{"formula": "trigonal CaI2(0001) on monoclinic Y2Si2O7(110)", "xc": "ML-r2SCAN+rVV10", "remark": "this method failed a lab check", "interfacial work of separation [J m-2]": 0.27}
{"formula": "zircon-type GdVO4(100) on tetragonal SnO(001)", "xc": "ML-r2SCAN+rVV10", "remark": "this method failed a lab check", "interfacial work of separation [J m-2]": 0.42}
{"formula": "AlSn3WO10", "sg": "R-3", "xc": "ML-r2SCAN", "mean linear CTE at 300 K [10⁻⁶/K]": 4.8}
{"formula": "BaNbO6SrY", "sg": "No. 19", "xc": "ML-r2SCAN", "shear modulus of elasticity [GPa]": 73}
{"formula": "Pt2RhTa3", "sg": "No. 123", "xc": "ML-r2SCAN", "mean linear CTE at 300 K [10⁻⁶/K]": 7.4}
{"formula": "Ca3Zr2Ta2O12", "sg": "P-1", "xc": "ML-r2SCAN", "me* [m0]": 1.00}
{"formula": "Ca2N8Ti5", "sg": "No. 12", "xc": "ML-r2SCAN", "formation energy per atom [eV per atom]": -1.67}
{"formula": "NO4Rh", "sg": "No. 109", "xc": "ML-HSE06", "ε_inf": 5.46}